Output of a DFT surrogate for real and hypothetical materials (not first-principles results)

[ML-DFT-r2SCAN] amorphous La2O3–BaO–P2O5 (70.8 mol% La2O3, 23 mol% BaO, 6.2 mol% P2O5) (remark: a learned potential made the glass): static dielectric constant = 23.6
[ML-DFT-r2SCAN] amorphous (TiO2)0.511(Nb2O5)0.248(Al2O3)0.17(SiO2)0.071 (remark: a learned potential made the glass): static dielectric constant = 19.1
[ML-DFT-r2SCAN] amorphous Al2O3–Ta2O5 (86 mol% Al2O3, 14 mol% Ta2O5) (remark: a learned potential made the glass): static dielectric constant = 10.0
[ML-DFT-r2SCAN] amorphous Se94Zr6 oxide (remark: a learned potential made the glass): static dielectric constant = 10.3
[ML-DFT-r2SCAN] amorphous (HfO2)0.684(ZrO2)0.28(B2O3)0.036 (remark: a learned potential made the glass): static dielectric constant = 19.7
[ML-DFT-r2SCAN] amorphous Al60Ge26Ca14 oxide (remark: a learned potential made the glass): static dielectric constant = 9.1
[ML-DFT-r2SCAN] amorphous (B2O3)0.55(HfO2)0.264(ZrO2)0.186 (remark: a learned potential made the glass): static dielectric constant = 7.5
[ML-DFT-r2SCAN] amorphous In83Bi7Si6Se4 (at.%) (remark: a learned potential made the glass): static dielectric constant = 25.8
[ML-DFT-r2SCAN] amorphous Si0.67La0.27Lu0.06O1.36N0.32 (remark: a learned potential made the glass): static dielectric constant = 11.0
[ML-DFT-r2SCAN] amorphous Al44Si29Sr27 oxide (remark: a learned potential made the glass): static dielectric constant = 8.1
[ML-DFT-r2SCAN] amorphous Ge3As14Se83 (at.%) (remark: a learned potential made the glass): static dielectric constant = 9.1
[ML-DFT-r2SCAN] amorphous Sn64Al31W5 oxide (remark: a learned potential made the glass): static dielectric constant = 13.1
[ML-DFT-r2SCAN] amorphous (In2O3)0.381(SnO2)0.36(ZnO)0.201(Al2O3)0.058 (remark: a learned potential made the glass): static dielectric constant = 15.1
[ML-DFT-r2SCAN] amorphous (SnO2)0.489(ZrO2)0.372(Y2O3)0.064(SiO2)0.074 (remark: a learned potential made the glass): static dielectric constant = 16.7
[ML-DFT-r2SCAN] amorphous (HfO2)0.844(Al2O3)0.098(P2O5)0.058 (remark: a learned potential made the glass): static dielectric constant = 15.1
[ML-DFT-r2SCAN] amorphous Al67B33 oxynitride with 12% N (remark: a learned potential made the glass): static dielectric constant = 7.20
[ML-DFT-r2SCAN] amorphous Al69As31 oxide (remark: a learned potential made the glass): static dielectric constant = 8.7
[ML-DFT-r2SCAN] amorphous (ZrO2)0.66(HfO2)0.29(BaO)0.05 (remark: a learned potential made the glass): static dielectric constant = 21.7
[ML-DFT-r2SCAN] amorphous Hf0.72In0.2Y0.08O1.24N0.41 (remark: a learned potential made the glass): static dielectric constant = 21.5
[ML-DFT-r2SCAN] amorphous (Nb2O5)0.481(ZrO2)0.415(TiO2)0.104 (remark: a learned potential made the glass): static dielectric constant = 23.4
[ML-DFT-r2SCAN] amorphous La0.5B0.5O0.95N0.37 (remark: a learned potential made the glass): static dielectric constant = 17.3
[ML-DFT-r2SCAN] amorphous (Nb2O5)0.408(SiO2)0.352(TiO2)0.239 (remark: a learned potential made the glass): static dielectric constant = 16.2
[ML-DFT-r2SCAN] amorphous (Bi2O3)0.482(Nb2O5)0.272(TiO2)0.246 (remark: a learned potential made the glass): static dielectric constant = 29.3
[ML-DFT-r2SCAN] amorphous B45Si43N12 oxide (remark: a learned potential made the glass): static dielectric constant = 3.86